Estimates from a network trained on simulations for known or invented materials (not first-principles results):

Cd in an hcp Co matrix (T = 650 K) was studied in ML-r²SCAN, where its free energy of segregation to grain boundaries equals -0.58 eV.